# Learned estimates of DFT results (not first-principles results)

Formula & Symmetry & System & Functional & Result \\
\hline
trigonal calcium lead sulfide Ca2PbS3 & P-3m1, No. 164 & 300 K & ML-r²SCAN & isotopically pure lattice thermal conductivity 2.6 W/(m K) \\
tetragonal Cd2InGaTe4Se & P42/mmc, No. 131 & - & ML-r²SCAN & mean lattice thermal conductivity with one isotope of each element at 300 K by the Boltzmann equation in r2SCAN 2.2 W/(m K) \\
BaSrYInTe4 & P2/m & temperature: 300 & ML-r²SCAN & mean lattice thermal conductivity with one isotope of each element at 300 K by the Boltzmann equation in r2SCAN 1.3 W/(m K) \\
trigonal ordered CuGa0.5Al0.5O2 & P-3m1, No. 164 & - & ML-r²SCAN & mean lattice thermal conductivity with one isotope of each element at 300 K by the Boltzmann equation in r2SCAN 38 W/(m K) \\
rhombohedral radium titanium oxide RaTiO3 & R3m, No. 160 & 300 K & ML-r²SCAN & isotopically pure lattice thermal conductivity 7 W/(m K) \\
monoclinic CaBe3Si4N8 & C2/m, No. 12 & temperature: 300 & ML-r²SCAN & mean lattice thermal conductivity with one isotope of each element at 300 K by the Boltzmann equation in r2SCAN 13 W/(m K) \\
monoclinic Ca2ZnAsP & P21/m, No. 11 & - & ML-r²SCAN+rVV10 & mean lattice thermal conductivity with one isotope of each element at 300 K by the Boltzmann equation in r2SCAN 2.7 W/(m K) \\
trigonal WSbAsSe2 & P3m1, No. 156 & temperature: 300 & ML-r²SCAN & mean lattice thermal conductivity with one isotope of each element at 300 K by the Boltzmann equation in r2SCAN 16 W/(m K) \\
orthorhombic Sr3Ca4Sn4 intermetallic & Immm, No. 71 & temperature: 300 & ML-r²SCAN & mean lattice thermal conductivity with one isotope of each element at 300 K by the Boltzmann equation in r2SCAN 1.4 W/(m K) \\
tetragonal zinc aluminum thallium sulfide ZnAlTlS4 & I-4, No. 82 & 300 K & ML-r²SCAN & isotopically pure lattice thermal conductivity 5 W/(m K) \\
trigonal strontium magnesium nitride SrMg2N2 & P-3m1, No. 164 & - & ML-r²SCAN & mean lattice thermal conductivity with one isotope of each element at 300 K by the Boltzmann equation in r2SCAN 11 W/(m K) \\
monoclinic Mg4PoSe3 & C2/m, No. 12 & 300 K & ML-r²SCAN+rVV10 & isotopically pure lattice thermal conductivity 2.6 W/(m K) \\